Estimates only: a machine-learned model predicted what each named method would give, and no value below is a calculation or measurement. Some random noise has been added.

The entry for the Pt/Si (001) interface with B substituting for Si (remark: an idealized interface) records the ML-estimated r2SCAN meta-GGA segregation energy (dopant energy at the best interface site minus that inside the semiconductor) as -0.4 eV.
The entry for Mg on the Ge sublattice at the Ge (001) face beneath a layer of Cu (remark: an idealized interface) records the ML-estimated r2SCAN meta-GGA segregation energy (final minus initial energy as the dopant leaves the semiconductor interior for the best interface site) as -1.79 eV.
As for interstitial Ni placed at the Al2Si2O7-on-Ge (001) interface (remark: an idealized interface; a learned potential made the glass), the segregation energy (energy change on moving the dopant from inside the semiconductor to its most stable interface site) with ML-estimated r2SCAN meta-GGA comes out at -0.7 eV.
In the case of a single N atom replacing Si located at the Si (001)/MgIn boundary (remark: an idealized interface), the dopant segregation energy (best interface site relative to the semiconductor interior, negative if the interface is preferred) from ML-estimated r2SCAN meta-GGA is -2.6 eV.
Evaluating the segregation energy (dopant energy at the best interface site minus that inside the semiconductor) for Na at an interstitial site in the interfacial region of PtSi/SiGe (110) (remark: an idealized interface) with ML-estimated r2SCAN meta-GGA gives -1.87 eV.
The segregation energy (minimum dopant energy over interface sites minus its energy within the semiconductor) for a single Ru interstitial at the interface of Ge (001) with an overlayer of Al0.8Y0.2O1.5 (remark: an idealized interface; a learned potential made the glass), according to ML-estimated r2SCAN meta-GGA, is -0.42 eV.
Evaluating the interface segregation energy (referenced to the dopant inside the semiconductor, negative if the best interface site attracts it) for Te substituting for Ge at the interface that Ge (001) forms with Hf2Si (CuAl2 type) (remark: an idealized interface) with ML-estimated r2SCAN meta-GGA gives -2.05 eV.
We consider interstitial Sc at the plane of contact between YGa6 (relaxed from COD 1523759) and SiGe (110) (remark: an idealized interface), for which the ML-estimated r2SCAN meta-GGA segregation energy (energy change on moving the dopant from inside the semiconductor to its most stable interface site) is about -1.7 eV.
Estimated interfacial dopant segregation energy for one Ru atom in an interstitial position at the boundary between Ge (111) and a film of Lu3Si5 (AlB2 type with ordered vacancies) (remark: an idealized interface) (ML-estimated r2SCAN meta-GGA): -3.2 eV.
For the Pt_i defect at an interface site in the PdIn (CsCl type)/Ge (001) stack (remark: an idealized interface), the segregation energy (best interface site versus semiconductor bulk, negative values favour pile-up) at the ML-estimated r2SCAN meta-GGA level of theory is about -1.43 eV.
